Machine-learning estimates, not calculations

When Fm-3m VN(100) on P4/mmm TiAl(001) is calculated with ML-estimated r2SCAN+rVV10, the work of separation W_sep is 4.91 J/m2.
When orthorhombic ZrSi2(001)/trigonal SnS2(0001) is calculated with ML-estimated r2SCAN+rVV10 (remark: this method failed a lab check: work of separation), the work of separation W_sep is 1.56 J/m2.
We ran ML-estimated r2SCAN+rVV10 on cubic HoTl(110)/trigonal Rb2PtC2(10-10) (remark: this method failed a lab check: work of separation) and found that its work of separation W_sep is 0.45 J/m2.
We ran ML-estimated r2SCAN+rVV10 on cubic Ti3InN(100)/cubic CdS(100) (remark: this method failed a lab check: work of separation) and found that its work of separation W_sep is 2.6 J/m2.
We ran ML-estimated r2SCAN+rVV10 on tetragonal CuBSe2(101)/tetragonal AlInP2(112) [zincblende (110)] and found that its work of separation W_sep is 1.12 J/m2.
When cubic KBr(100)/cubic CdTe(100) is calculated with ML-estimated r2SCAN+rVV10, the work of separation W_sep is 0.31 J/m2.
When cubic Ni(110)/monoclinic LaTaO4(100) is calculated with ML-estimated r2SCAN+rVV10 (remark: this method failed a lab check: work of separation), the work of separation W_sep is 1.16 J/m2.
When monoclinic NbAs2(20-1)/orthorhombic Fe3C(010) is calculated with ML-estimated r2SCAN+rVV10, the work of separation W_sep is 3.44 J/m2.
We ran ML-estimated r2SCAN+rVV10 on orthorhombic YGe3(001)/cubic V3Sn(111) and found that its work of separation W_sep is 3.39 J/m2.
When rhombohedral Ti2O3(0001)/cubic AuZn(111) is calculated with ML-estimated r2SCAN+rVV10, the work of separation W_sep is 1.91 J/m2.
We ran ML-estimated r2SCAN+rVV10 on rhombohedral SrSn2As2(0001)/rhombohedral Pd20Te7(11-20) and found that its work of separation W_sep is 1.24 J/m2.
When I41/amd Sn(101) on Imma BaAg2(011) is calculated with ML-estimated r2SCAN+rVV10, the work of separation W_sep is 1.16 J/m2.